# Estimates from a network trained on simulations for real and hypothetical materials (not simulated directly)

When monoclinic Mn2Sn5Ge5H22N2O12 (space group #9) is calculated with ML-r2SCAN+U+rVV10 and HSE06, the optical dielectric constant is 3.40.
We ran ML-r2SCAN and HSE06 on monoclinic HgSnTeO6 (space group #15) and found that its optical dielectric constant is 3.85.
When monoclinic BaLaAlSe4 (space group #11) is calculated with ML-HSE, the optical dielectric constant is 5.72.
We ran ML-r²SCAN on monoclinic TiGe9O20 (space group #12) and found that its optical dielectric constant is 4.31.
We ran ML-HSE06, on the structure from r2SCANh on BaS2O6 (space group Cmcm) and found that its optical dielectric constant ε_∞ calculated with HSE06 is 2.49.
When orthorhombic GaBSe3 (space group #36) is calculated with ML-r²SCAN, the r2SCAN high-frequency relative permittivity is 7.35.
We ran ML-HSE on K2Na4Tl3Cr3F24 (space group Cmmm) and found that its optical dielectric constant is 2.23.
When LiIn2B3O8 (space group Pbca) is calculated with ML-r²SCAN, the optical dielectric constant is 3.16.
We ran ML-HSE06, on the structure from r2SCAN on monoclinic NaGdO2 (space group #3) and found that its optical dielectric constant ε_∞ calculated with HSE06 is 3.37.
When Cu2SiGeS2 (space group Imm2) is calculated with ML-r2SCAN and r2SCAN+rVV10, the optical dielectric constant is 11.1.
When triclinic Sr3Ga2O6 (space group #2) is calculated with ML-r2SCAN+U and PBEsol+U, the optical dielectric constant is 3.35.
When monoclinic CsRb3La4Ge4Se16 (space group #7) is calculated with ML-HSE, the optical dielectric constant is 5.32.
We ran ML-HSE on orthorhombic Ac2GeO4Cr (space group #64) and found that its optical dielectric constant is 6.68.
When cubic AcO(NO3) (space group #216) is calculated with ML-r2SCANh, the optical dielectric constant is 2.70.
We ran ML-r²SCAN on SrY3TaSi18NiO10 (space group P42/n) and found that its r2SCAN high-frequency relative permittivity is 8.9.
We ran ML-r²SCAN on trigonal InGa2N3 (space group #156) and found that its r2SCAN high-frequency relative permittivity is 6.70.
We ran ML-HSE on tetragonal Sc2CrO6 (space group #121) and found that its optical dielectric constant is 4.36.
We ran ML-r²SCAN on monoclinic Na2Li4MgCl8 (space group #9) and found that its r2SCAN high-frequency relative permittivity is 2.58.
When monoclinic Rb3Y2ScSe6 (space group #12) is calculated with ML-r²SCAN, the optical dielectric constant is 5.12.
When trigonal RhSCl (space group #164) is calculated with ML-HSE, the optical dielectric constant is 7.78.
When monoclinic NiCoP4S12 (space group #15) is calculated with ML-HSE, the optical dielectric constant is 5.76.
When monoclinic Na4BeSi2HgS8 (space group #15) is calculated with ML-HSEsol, the optical dielectric constant is 4.18.
We ran ML-r2SCAN and HSE06 on orthorhombic Li5NbO4 (space group #29) and found that its optical dielectric constant is 4.13.
We ran ML-r²SCAN on tetragonal ordered ZnTe0.2S0.8 (space group #82) and found that its r2SCAN high-frequency relative permittivity is 5.94.
When rhombohedral MgTlSbTe (space group #160) is calculated with ML-r²SCAN, the r2SCAN high-frequency relative permittivity is 11.2.
We ran ML-HSE on cubic LiBeP (space group #216) and found that its optical dielectric constant is 7.39.
When rhombohedral RbZn2(ScO3)Br2 (space group #155) is calculated with ML-HSE, the optical dielectric constant is 2.94.
We ran ML-HSEsol on cubic Zn3As2Se6 (space group #217) and found that its optical dielectric constant is 6.65.
We ran ML-HSE06, on the structure from r2SCAN+U+rVV10 on MnCo2GeO5 (space group P4/mmm) and found that its optical dielectric constant is 4.21.
When C4H3O2N2I (space group P21) is calculated with ML-r²SCAN, the r2SCAN high-frequency relative permittivity is 3.22.
When monoclinic TlSbBr4 (space group #15) is calculated with ML-r²SCAN, the r2SCAN high-frequency relative permittivity is 4.80.
We ran ML-r²SCAN on triclinic Ba3TeMo2O11 (space group #2) and found that its optical dielectric constant is 3.82.